Rough figures, taken from calculations and perturbed at random

Crystal & Space group & System & Functional & (+2/0) CTL below the CBM [eV] \\
\hline
alpha-quartz germanium dioxide & P3_121 & pair made of a hydrogen interstitial defect and a hydrogen interstitial defect (H_{i}–H_{i}) & approximate DFT-HSE06 & 1.95 \\